Surrogate-model predictions

{"compound": "rutile tin dioxide", "system": "carbon interstitial complexed with a zirconium dopant on a tin site", "method": "estimated HSE06 hybrid DFT", "binding energy of the complex for neutral pair from neutral constituents (isolated defects minus complex) [eV]": 0.49}
{"compound": "hexagonal La2O3", "space_group": "P-3m1", "system": "Cu on La's site next to Se on O's site", "method": "estimated HSE06 hybrid DFT", "remark": "shallow levels aren't counted", "transition level ε(4+/6+) measured from the VBM [eV]": 0.62}
{"compound": "2H-molybdenum disulfide", "space_group": "P63/mmc", "system": "fluorine interstitial complexed with a gallium dopant on a sulfur site", "method": "ML-predicted HSE06 hybrid DFT", "binding energy of the complex for neutral pair from neutral constituents (isolated defects minus complex) [eV]": 1.17}
{"compound": "α-alumina", "system": "native oxygen interstitial complexed with a barium dopant on an aluminum site", "method": "ML-HSE06 hybrid DFT", "binding energy of the complex for Ba_Al^{+} + O_i^{+} → (Ba_Al-O_i)^{2+} (isolated defects minus complex) [eV]": 1.08}
{"compound": "diamond (carbon)", "system": "nitrogen interstitial complexed with a substitutional niobium impurity", "method": "ML-predicted HSE06 hybrid DFT", "binding energy of the complex for Fermi energy at the conduction band edge (isolated defects minus complex) [eV]": 1.74}
{"compound": "zinc-blende gallium phosphide", "system": "zinc dopant on a gallium site complexed with a copper dopant on a gallium site", "method": "surrogate HSE06 hybrid DFT", "binding energy of the complex for Fermi energy at the conduction band edge (isolated defects minus complex) [eV]": -0.68}
{"compound": "rhombohedral lanthanum aluminate", "space_group": "R-3c", "system": "missing lanthanum atom complexed with an iron dopant on an aluminum site", "method": "ML-estimated HSE06 hybrid DFT", "binding energy of the complex for Fe_Al^{2+} + V_La^{0} → (Fe_Al-V_La)^{2+} (isolated defects minus complex) [eV]": 0.44}
{"compound": "cubic magnesium oxide (MgO)", "space_group": "Fm-3m", "system": "diffusion of interstitial platinum, rock-salt, q = 0", "method": "estimated r2SCAN meta-GGA", "migration barrier [eV]": 0.87}